A fitted model's guesses (not first-principles results).

Ag₂Fe₃Cs₅F₁₈ (P2₁/c, monoclinic) / ML-r2SCAN+U shifted to the HSE06 gap / reciprocal dispersive power: 10.7
Lu₂ZnO₄ (Fd-3m, cubic) / ML-r2SCAN shifted to the HSE06 gap / reciprocal dispersive power: 37.5
Cs7Li3Ga3BiPbCl24 (P-1) / ML-r2SCAN+rVV10 shifted to the HSE06 gap / reciprocal dispersive power: 30.0
Y₃Sb₃O₁₄As₂ (P2₁/c, monoclinic) / ML-r2SCAN shifted to the HSE06 gap / reciprocal dispersive power: 27.8
Ba(OH)Br (C2/m) / ML-r2SCAN shifted to the HSE06 gap / reciprocal dispersive power: 41.5
TiGa₄O₈ (C2/m, monoclinic) / ML-r2SCAN shifted to the HSE06 gap / reciprocal dispersive power: 30.3
H₂₁C₁₈NO₅F₆ (P1, triclinic) / ML-r2SCAN+rVV10 shifted to the HSE06 gap / reciprocal dispersive power: 38.8
ScNbO₄ (scandium niobate) (Pnc2, orthorhombic) / ML-r2SCAN shifted to the HSE06 gap / reciprocal dispersive power: 29.2
ytterbium gallium garnet (Ga₅Yb₃O₁₂) / ML-r2SCAN shifted to the HSE06 gap / reciprocal dispersive power: 59.8
CrAlFeO₄ (C2/c, monoclinic) / ML-r2SCAN+U shifted to the HSE06 gap / reciprocal dispersive power: 21.3
SnAsO₄F (C2/m, monoclinic) / ML-r2SCAN shifted to the HSE06 gap / reciprocal dispersive power: 44.9
HfHg₂F₈ (C2, monoclinic) / ML-r2SCAN shifted to the HSE06 gap / reciprocal dispersive power: 43.8
AlOF (aluminum oxyfluoride) (P2₁/c, monoclinic) / ML-r2SCAN shifted to the HSE06 gap / reciprocal dispersive power: 94
C₄H₈I₁₂O₆ (P2₁/c, monoclinic) / ML-r2SCAN+rVV10 shifted to the HSE06 gap / reciprocal dispersive power: 6.9
Ag₆TeO₆ (silver orthotellurate) (R-3, rhombohedral) / ML-r2SCAN shifted to the HSE06 gap / reciprocal dispersive power: 11.2
Al₂La₆SiS₁₄ (P3, trigonal) / ML-r2SCAN shifted to the HSE06 gap / reciprocal dispersive power: 14.0